Machine-learning estimates for possibly hypothetical materials (not simulated directly)

[ML-r2SCAN] As impurity in Cu at T = 900 K: grain-boundary segregation free energy ΔG_seg = -0.6 eV
[ML-r2SCAN] Re impurity in Cu at T = 900 K: grain-boundary segregation free energy ΔG_seg = -0.3 eV
[ML-r2SCAN] C impurity in Al at T = 700 K: grain-boundary segregation free energy ΔG_seg = -0.5 eV
[ML-r2SCAN] Hf impurity in Cu at T = 850 K: grain-boundary segregation free energy ΔG_seg = -0.8 eV
[ML-r2SCAN] Mg impurity in Cu at T = 650 K: grain-boundary segregation free energy ΔG_seg = -0.5 eV
[ML-r2SCAN] S impurity in Cu at T = 400 K: grain-boundary segregation free energy ΔG_seg = -1.0 eV
[ML-r2SCAN] Hg impurity in Al at T = 750 K: grain-boundary segregation free energy ΔG_seg = -0.4 eV
[ML-r2SCAN] In in Co at 550 K: grain-boundary segregation free energy ΔG_seg = -0.7 eV
[ML-r2SCAN] K in Ni at 800 K: grain-boundary segregation free energy ΔG_seg = -2.0 eV
[ML-r2SCAN] Be impurity in Cu at T = 650 K: grain-boundary segregation free energy ΔG_seg = -0.4 eV
[ML-r2SCAN] S impurity in Ti at T = 500 K: grain-boundary segregation free energy ΔG_seg = -0.5 eV
[ML-r2SCAN] Sr in Ag at 400 K: grain-boundary segregation free energy ΔG_seg = -1.0 eV